Rough figures, taken from calculations and perturbed at random

{"formula": "hafnium oxide", "sg": "No. 29", "case": "hydrogen-carbon pair (H_i–C_O)", "xc": "approximate HSE06", "binding energy (neutral defects, > 0 is attractive) [eV]": 3.88}
{"formula": "4H-silicon carbide", "case": "fluorine-fluorine pair (F_i–F_C)", "xc": "approximate HSE06", "binding energy ((F_C–F_i)^+ from F_C^2+ + F_i^-, > 0 is attractive) [eV]": 3.71}
{"formula": "diamond (carbon)", "case": "hydrogen-aluminum pair (H_i–Al_C)", "xc": "approximate HSE06", "binding energy (Fermi level at the conduction band minimum, > 0 is attractive) [eV]": -1.65}
{"formula": "diamond cubic silicon", "case": "selenium-bismuth pair (Se_Si–Bi_Si)", "xc": "approximate HSE06", "binding energy ((Bi_Si–Se_Si)^+ from Bi_Si^+ + Se_Si^0, > 0 is attractive) [eV]": 1.02}